Estimates, from a fitted model

Columns: ML-estimated formation energy [eV/atom]; ML-estimated average volume per atom [Å³]
CdNb2O6, -2.58, 12.2
NiRu2, 0.06, 12.8
Al7S10, -1.31, 17.2
Al2OsO4F2, -2.70, 10.3
Mg3P2WO11, -2.75, 11.7
Sb2Te2O9, -1.37, 14.3
AgO3, 0.13, 13.1
LaSnPdF9, -2.89, 15.5
KRbSnF4, -2.72, 19.9
TiCo3Se11, -0.47, 21
Cs2IrO3, -1.33, 21
KBaBr3, -2.38, 37
Na2Ca2SiCl2O10, -1.72, 13.3
Sr13Ge14, -0.65, 29
TbOF (R-3m, No. 166), -4.21, 13.4
vanadium pentabromide, -0.72, 31
TiPbO4, -2.09, 12.0
Y3AlGa7, -0.61, 19.7
AgCrTe2, -0.32, 25
Rb7Te10, -0.82, 42
K2CuTeBr2Cl6, -1.17, 29
Ag3WN3, 0.17, 15.0
TaAl1.7Pd0.3, -0.43, 15.9
Ca2Mn3Ge6MoO22, -2.17, 13.1